Approximate values from a learned model for materials that may not exist (not first-principles results).

formula, method, φBn [eV]
Rh(111) on BaO(001) (rock salt structure), ML-r2SCAN+rVV10 with HSE06 band edges, 1.74